Surrogate-model predictions

Formula & Symmetry & Case & Method & Remark & Transition level above valence band (0/-1) [eV] \\
\hline
monoclinic HfO2 & P21/c & Y on Hf's site next to interstitial Co & ML-estimated HSE06 & shallow levels aren't counted & 4.3 \\